# Values estimated by a neural network for materials that may not exist (not calculations)

ML-HSE06 hybrid DFT gives Sr3H7C17N11O18 (space group P-1, #2) an ε_inf of 2.74. ML-r2SCAN and r2SCAN+rVV10 predicts that Ra3P2S8 (space group Pnc2) has an ε_inf of 4.49. ML-r2SCAN meta-GGA predicts that celsian-type Al2BaGe2O8 has an ε_inf of 2.65. ML-HSE06 hybrid DFT gives In2Sr3P4 (space group Pnnm, #58) an ε_inf of 8.1. ML-PBEsol+U predicts that Tl12Mn3AcO12 (space group Cm, #8) has an ε_inf of 7.94. ML-r2SCAN and HSE06 gives InLiNaKF6 (space group P-1, #2) an ε_inf of 1.96. ML-HSE06 hybrid DFT predicts that N-phase NbNaO3 has an ε_inf of 4.39. ML-r2SCAN and r2SCAN+rVV10 predicts that SnCr2Na2Se6 (space group C2/m, #12) has an ε_inf of 7.83. ML-r2SCAN meta-GGA predicts that SeBr (space group C2, #5) has an optical dielectric constant calculated with r2SCAN of 5.98. ML-HSE06 hybrid DFT gives CdNaAs (space group P4/nmm, #129) an ε_inf of 10.2. ML-r2SCANh predicts that PdSiO4 (space group P2_12_12, #18) has an ε_inf of 6.87. ML-HSE06 hybrid DFT predicts that BaTbAgTe3 (space group Cmcm) has an ε_inf of 7.63. ML-r2SCAN meta-GGA predicts that RbErTe2 (space group P2_1/m, #11) has an optical dielectric constant calculated with r2SCAN of 5.77. ML-r2SCAN and r2SCAN+rVV10 predicts that BiAl2As (space group I-42d, #122) has an ε_inf of 11.0. ML-r2SCAN meta-GGA gives Mn4Ca4O11 (space group P2_1, #4) an optical dielectric constant calculated with r2SCAN of 5.68. ML-HSE06 hybrid DFT gives NdLaTeO6 (space group P-31c, #163) an ε_inf of 3.58. ML-r2SCAN meta-GGA gives ZnZrN2 (space group I-42d) an ε_inf of 6.74. ML-r2SCAN meta-GGA gives SnTeO5 (space group C2/c) an optical dielectric constant calculated with r2SCAN of 3.94. ML-r2SCAN meta-GGA predicts that Zn4CuS4Cl (space group P2_13, #198) has an ε_inf of 5.51. ML-r2SCAN meta-GGA gives Al2BeLiSb3 (space group P6_3, #173) an ε_inf of 10.8. ML-r2SCANh gives CuC6N2H16Br4 (space group P-1, #2) an ε_inf of 3.06. ML-HSE06 hybrid DFT predicts that C13H13FN2OS (space group P-1, #2) has an ε_inf of 2.91. ML-r2SCAN meta-GGA predicts that MoAl2O5 (space group Pnma, #62) has an ε_inf of 4.88. ML-HSE06 hybrid DFT predicts that W2InKO8 (space group C2/c, #15) has an ε_inf of 3.82. ML-r2SCAN meta-GGA predicts that BaTiB2O6 (space group R-3, #148) has an optical dielectric constant calculated with r2SCAN of 3.80. ML-r2SCAN+rVV10 and PBEsol+U gives UTl3Ge2Te6 (space group C2/m, #12) an ε_inf of 19.9. ML-HSE06 hybrid DFT predicts that ZnLi10P4S16 (space group P1, #1) has an ε_inf of 3.92. ML-HSE06 hybrid DFT gives Ac2O3 (space group P-3m1, #164) an ε_inf of 4.02. ML-r2SCAN meta-GGA predicts that V4Na2O11 (space group C2/m, #12) has an optical dielectric constant calculated with r2SCAN of 4.84. ML-HSE06 hybrid DFT gives RuMgF6 (space group R-3, #148) an ε_inf of 2.38. ML-HSE06 hybrid DFT gives Ir2SnSb4Te (space group Pnnm) an ε_inf of 18.9. ML-HSE06 hybrid DFT gives Cu2K4O3 (space group C2/c, #15) an ε_inf of 2.96.